Estimated by a model fitted to DFT

With estimated r²SCAN+rVV10, we obtain for the ditungsten carbide (111) (ζ-Fe2N structure)/CuPd(110) interface (remark: this method has passed no lab check, and failed one on pairs that react) a separation work of 3.66 J/m2.
With estimated r²SCAN+rVV10, we obtain for Cmc21 Zn2PN3(100) on Cmcm Ta3N5(110) an ideal work of separation (W_sep) of 1.56 J/m2.
Calculations on Ti₃AlC(110) on top of iron platinum (101) with estimated r²SCAN+rVV10 yield an ideal work of separation (W_sep) of 4.14 J/m2.
With estimated r²SCAN+rVV10, we obtain for P21/m TaSe3(10-2) on Fd-3m Bi2Ru2O7(110) an ideal work of separation (W_sep) of 0.8 J/m2.
With estimated r²SCAN+rVV10, we obtain for HfSiS(001) on top of manganese titanate (101̄4) (remark: this method failed a lab check: work of separation) an ideal work of separation (W_sep) of 0.56 J/m2.
With estimated r²SCAN+rVV10, we obtain for LiRhO₂(0001) on top of lanthanum yttrium oxide (110) an ideal work of separation (W_sep) of 1.41 J/m2.
With estimated r²SCAN+rVV10, we obtain for P4/mmm FePt(001) on Pna21 BiInO3(100) (remark: this method failed a lab check: work of separation) an ideal work of separation (W_sep) of 2.53 J/m2.
With estimated r²SCAN+rVV10, we obtain for gold(110) on top of Co₂MnSi(111) an ideal work of separation (W_sep) of 3.24 J/m2.
Calculations on Fm-3m ThSe(100) on Fm-3m TbTe(100) with estimated r²SCAN+rVV10 yield an ideal work of separation (W_sep) of 1.24 J/m2.
With estimated r²SCAN+rVV10, we obtain for Ce(001) on Si2N2O(010) (sinoite structure) (remark: this method failed its lab check) a separation work of 2.68 J/m2.
With estimated r²SCAN+rVV10, we obtain for phosphorus(010) on top of beryllium oxide (101̄0) an ideal work of separation (W_sep) of 0.39 J/m2.
Calculations on the B-terminated hafnium diboride (0001) (aluminium diboride structure)/potassium(110) interface with estimated r²SCAN+rVV10 (remark: this method has passed no lab check, and failed one on pairs that react) yield a separation work of 1.91 J/m2.
With estimated r²SCAN+rVV10, we obtain for molybdenum digermanide (100) on top of Zr₃Al₃C₅(0001) an ideal work of separation (W_sep) of 2.44 J/m2.
Calculations on Nb₃Te₄(101̄0) on top of copper tantalum selenide (100) with estimated r²SCAN+rVV10 (remark: this method failed a lab check: work of separation) yield an ideal work of separation (W_sep) of 0.85 J/m2.
Calculations on zirconium nitride (100) on top of chromium sulfide bromide (001) with estimated r²SCAN+rVV10 (remark: this method failed a lab check: work of separation) yield an ideal work of separation (W_sep) of 0.65 J/m2.
With estimated r²SCAN+rVV10, we obtain for LaRu₂(100) on top of niobium ditelluride (201̄) an ideal work of separation (W_sep) of 1.7 J/m2.
Calculations on NdHg(100) on top of NaMgAs(101) with estimated r²SCAN+rVV10 (remark: this method failed a lab check: work of separation) yield an ideal work of separation (W_sep) of 1.2 J/m2.
With estimated r²SCAN+rVV10, we obtain for nickel(111) on top of lanthanum fluorosulfide (001) (remark: this method failed a lab check: work of separation) an ideal work of separation (W_sep) of 1.9 J/m2.
Calculations on lithium(100) on top of phosphorus pentoxide (100) with estimated r²SCAN+rVV10 (remark: this method failed a lab check: work of separation) yield an ideal work of separation (W_sep) of 1.09 J/m2.
With estimated r²SCAN+rVV10, we obtain for Fd-3m YPt2(110) on R-3m RbLaS2(10-14) (remark: this method failed a lab check: work of separation) an ideal work of separation (W_sep) of 1.26 J/m2.
With estimated r²SCAN+rVV10, we obtain for tantalum dioxide (101) on top of titanium diantimonide (110) an ideal work of separation (W_sep) of 1.63 J/m2.
Calculations on P63/mmc Zn(0001) on Pbam Ru5Si3(110) with estimated r²SCAN+rVV10 yield an ideal work of separation (W_sep) of 3.11 J/m2.
With estimated r²SCAN+rVV10, we obtain for platinum(111) on top of AuSn(101̄0) an ideal work of separation (W_sep) of 2.47 J/m2.
With estimated r²SCAN+rVV10, we obtain for tungsten diboride (0001) on top of copper(I) bromide (111)A (remark: this method failed a lab check: work of separation) an ideal work of separation (W_sep) of 1.9 J/m2.
Calculations on TiIr₃(110) on top of zinc pyrovanadate (021) with estimated r²SCAN+rVV10 (remark: this method failed a lab check: work of separation) yield an ideal work of separation (W_sep) of 2.35 J/m2.
Calculations on barium zirconate (100) on top of potassium bismuth sulfide (101̄4) with estimated r²SCAN+rVV10 yield an ideal work of separation (W_sep) of 1.28 J/m2.
Calculations on Ru₇B₃(0001) on top of β-W(111) with estimated r²SCAN+rVV10 yield an ideal work of separation (W_sep) of 6.82 J/m2.
Calculations on chromium aluminum carbide (101̄0) on top of Pd₂B(010) with estimated r²SCAN+rVV10 yield an ideal work of separation (W_sep) of 2.39 J/m2.
Calculations on Au(111) on ZnTiO3(0001) (ilmenite structure) with estimated r²SCAN+rVV10 (remark: this method failed a lab check: a work of adhesion's change between two substrates) yield a separation work of 0.91 J/m2.
Calculations on YPt₂(110) on top of MnIr(110) with estimated r²SCAN+rVV10 yield an ideal work of separation (W_sep) of 3.62 J/m2.
Calculations on NbGa₃(001) on top of barium stannate (100) with estimated r²SCAN+rVV10 (remark: this method failed a lab check: work of separation) yield an ideal work of separation (W_sep) of 1.89 J/m2.
With estimated r²SCAN+rVV10, we obtain for nickel chloride (0001) on top of lead chlorofluoride (001) an ideal work of separation (W_sep) of 0.22 J/m2.